Estimates, from a fitted model

# ML-estimated band gap [electron volts]; ML-estimated static dielectric constant; ML-estimated modulus of rigidity [GPa]
Al₄SnSe₇: 2.9, 13, 17.2
CsGe₂MnO₆: 2.4, 9, 33.1
Na₄.₃₇In₀.₈₉Si₀.₁₉₂Sn₀.₀₄₈Se₄: 2.5, 10, 11.0
NaSr₂Al(CN₂)₄ [C2/c]: 4.3, 9, 26.5
Li₆ZnS₄: 4.1, 8, 31.3
ErAgS₂: 2.5, 15, 24.5
Be₃AlN₄Br: 4.9, 7.4, 73
Ba₇.₂Ca₁.₈Hf₃Sn₂Se₁₉: 1.6, 19, 23.3
Tl₀.₈Rb₀.₂I: 2.8, 14, 6.6
Sm3B(SeO)3: 2.0, 16, 32.7
Cu₃GeH₆C₂O₄N: 2.7, 6.0, 14.4
Gd₈Sb₂O₁₅: 3.9, 16, 53
RbZn₄Ga₅Te₁₂: 1.6, 11, 16.8
CsCuI₃: 1.5, 9, 6.0
La₄ZnS₇: 2.6, 19, 32.5
Sr₃Ag₂(SnO₄)₂: 3.1, 15, 43.3
NdV₂ClO₉: 3.0, 10, 23.1
Nb₄I₈O₉ [Pna2₁]: 1.4, 14, 18.1
BiAg₀.₉₅Na₀.₀₅OS: 1.5, 100, 28.9
Li₀.₈Ag₁.₂TeS₃: 2.0, 13, 11.4
RbZr₂InS₆ [R3̄m]: 2.0, 17, 16.0
Sr₀.₂₄Zn₀.₇₆O: 3.4, 11, 46.2
Nd3CrO6I3: 2.0, 13, 31.8
W₀.₈Mo₀.₂O₂: 1.0, 19, 108
ScCu₂.₈Rb₀.₂Se₃: 0.9, 18, 26.2
AgAl₀.₂₈Ga₀.₇₂S₂: 2.9, 8, 21.2
In₀.₂₁Ga₁.₇₉Se₃: 2.3, 11, 20.7
Li₂MnSn₃O₈: 2.7, 12, 61
NaInS0.1Se1.9: 2.6, 16, 21.6
CaCu₂(VO₄)₂: 1.9, 10, 35.1
Lu0.25Y0.75VO4 [I41/amd]: 3.7, 11, 52
RbTaN₂: 2.6, 14, 31.5